formula	space group	theory	elastic stiffness C33 [GPa]
BaCuAsO4(OH)	P212121, no. 19	ML-DFT-r2SCAN	132
Ba-Pd-Ga-Au compound Ba8PdGa2Au	C2/m, no. 12	ML-DFT-r2SCAN	24